Please note that all values here are machine-learned estimates of the indicated method's results, not actual calculations or measurements. Some random noise has been added.

System: Ta(110) on Ti₅Si₃(101̄0) with boron at an areal density of 14.5 nm^-2 between them (remark: this method has passed no lab check, and failed one on pairs that react); functional: ML-predicted r²SCAN+rVV10; relaxed adhesion energy (work per area to split the interface, minimized over which surface keeps the impurity): 4.53 J m-2.
The ML-predicted HSE06 value of the binding energy Eb (energy released on pairing) for neutral pair from neutral constituents for Cu on Zr's site next to Se on O's site in ZrSiO4 (I41/amd) is 2.2 eV.
Note on a barium–gold defect pair (Ba_{Ge}–Au_{Ge}) in α-germanium: binding energy (positive if they attract) (between neutral defects) with ML-predicted HSE06 is about 1.36 eV.
Going by ML-predicted r2SCAN, the segregation energy (minimum dopant energy over interface sites minus its energy within the semiconductor) for the palladium interstitial at the Si(001) face beneath a layer of Nb₂Se (remark: an idealized interface) should be -0.6 eV.
Density functional theory with ML-predicted r2SCAN puts the work of separation (relaxed separated slabs minus the joined interface, per unit area, with the impurity on its preferred side) for the Rh(001)/B-terminated NbB₂(0001) stack with fluorine at a coverage of 0.38 ML between the layers (remark: not checked against measurements) at about 1.5 J m-2.
With ML-predicted HSE06, the pair binding energy (positive means attraction) for neutral defects for vanadium on Zr's site next to interstitial Sc in monoclinic ZrO2 (P21/c) is 2.19 eV.
With the ML-predicted r2SCAN functional, the dopant segregation energy for an extra ruthenium atom between lattice sites at the buried interface of PdGa-covered Si(001) (remark: an idealized interface) works out to -1.0 eV.
